Properties predicted by machine learning for materials that may not exist (not simulated directly).

## SrAg<sub>2</sub>SiO<sub>2</sub>S<sub>2</sub> (C2)
ML-r2SCAN results
C<sub>12</sub>: 47 GPa

## Pd2Pt3Rh (P-3m1)
ML-r2SCAN results
C<sub>12</sub>: 178 GPa

## Ra<sub>3</sub>LaO<sub>4</sub> (C2/m)
ML-r2SCAN results
C<sub>12</sub>: 50 GPa

## Sr<sub>2</sub>PdCu<sub>3</sub>Ga<sub>4</sub> (P-4m2)
ML-r2SCAN results
C<sub>12</sub>: 35 GPa

## LaScAg<sub>2</sub>Ge<sub>2</sub> (P3m1)
ML-r2SCAN results
C<sub>12</sub>: 72 GPa

## SnNbSi2O7 (C2)
ML-r2SCAN results
C<sub>12</sub>: 87 GPa

## Ta2NiGeSi (C2/m)
ML-r2SCAN results
C<sub>12</sub>: 164 GPa

## La<sub>3</sub>C<sub>2</sub>Sn (P6<sub>3</sub>/mmc)
ML-r2SCAN results
C<sub>12</sub>: 42 GPa